These notes report only estimates from a machine-learned model of what the named methods would give, not calculations or measurements. Some random noise has been added.

Checked the ML-estimated HSE06 defect-pair binding energy (all species neutral, positive for attraction) for the nearest-neighbour pair of substitutional S and the Hf interstitial in germanium and got about 1.81 eV.
If you need the association energy (energy released on pairing, with all species neutral) for silicon with Mg occupying one Si site sitting right next to the Cr_i defect, ML-estimated HSE06 gives about 2.5 eV.
The short answer is that the ML-estimated HSE06 neutral-interstitial binding energy for a vacant site bordered by two Sn in substitutional positions in Ge after capturing a single Al interstitial is about 4.22 eV.
Method: ML-estimated HSE06; property: pair binding strength (energy by which the neutral pair lies below its separate neutral constituents); structure: interstitial W in the first coordination shell of a single O interstitial in SiGe, ordered as zinc blende (the real alloy is random); value: 0.3 eV.
The table lists the ML-estimated HSE06 neutral-pair binding energy (positive when the pair is more stable than its separate neutral parts) for Hf occupying one Si site and a single In atom replacing Si side by side in SiGe as about 0.4 eV.
The entry for an extra Ti atom between lattice sites bound to a dopant-vacancy complex of composition Mg3V in germanium records the ML-estimated HSE06 interstitial binding energy (relative to the existing neutral cluster and a distant neutral interstitial, positive if bound) as 2.6 eV.
In ML-estimated HSE06, the neutral binding energy (referenced to the two isolated neutral defects, positive if pairing is favoured) associated with the first-neighbour pair formed by one Mn atom in an interstitial position and B at a site normally held by Ge in Ge is 1.8 eV.
Note on a substitutional Ag atom next to Mo on the Si sublattice in silicon: defect-pair binding energy (all species neutral, positive for attraction) with ML-estimated HSE06 is 0.46 eV.
The ML-estimated HSE06 functional places the total binding energy (fully separated minus clustered, neutral charge states throughout) for a monovacancy with one P and three As substituted in its first shell in Ge at 6.28 eV.
With ML-estimated HSE06, the neutral-pair binding energy (positive when the pair is more stable than its separate neutral parts) for Nb substituting for Si as a nearest neighbour of Ni on the Ge sublattice in SiGe (F-43m) is about 1.8 eV.
System: the nearest-neighbour pair of one Sc atom in an interstitial position and In at a site normally held by Si in silicon; functional: ML-estimated HSE06; complex binding energy (sum of the two neutral formation energies minus that of the neutral pair): 2.0 eV.
Method: ML-estimated HSE06; property: pair binding energy (neutral charge states, negative if unbound); structure: the first-neighbour pair formed by Ni occupying one Ge site and an extra Li atom between lattice sites in SiGe (F-43m); value: 1.54 eV.
The ML-estimated HSE06 result for the neutral-pair binding energy (positive when the pair is more stable than its separate neutral parts) of a complex of Co on a host lattice site and Cl on a host lattice site at nearest-neighbour separation in Si is about 2.0 eV.
For an interstitial W atom in the first coordination shell of the Co interstitial in SiGe, ordered as zinc blende (the real alloy is random), the ML-estimated HSE06 complex binding energy (sum of the two neutral formation energies minus that of the neutral pair) is 1.33 eV.
The table lists the ML-estimated HSE06 neutral-pair binding energy for N on a host lattice site next to one Ca atom in place of a host Ge atom in Ge as about 2.8 eV.
